Properties predicted by machine learning for real and hypothetical materials:

We ran ML-hybrid DFT (HSE06) on AgGeY (Pnma) and found that its estimated VBM–CBM gap is 0.0 eV.

When Al7N8Sc (Cm) is calculated with ML-GW (G0W0 from r2SCAN), the estimated VBM–CBM gap is 5.9 eV.

When LuMgCrS4 (Imma) is calculated with ML-hybrid DFT (HSE06), the estimated VBM–CBM gap is 2.5 eV.

When NbSe3I (C2/c) is calculated with ML-hybrid DFT (HSE06), the estimated VBM–CBM gap is 1.3 eV.

When CrNaTe5Y2 (R-3m) is calculated with ML-evGW0, the estimated VBM–CBM gap is 1.2 eV.

When Al4Li4O25Ta4Ti2W (P1) is calculated with ML-hybrid DFT (HSE06), the estimated VBM–CBM gap is 4.2 eV.

When Ca6Pd5RhF24 (P-1) is calculated with ML-hybrid DFT (HSE06), the estimated VBM–CBM gap is 2.5 eV.

We ran ML-hybrid DFT (HSE06) on CdRb2S4Zn2 (P21/c) and found that its estimated VBM–CBM gap is 3.2 eV.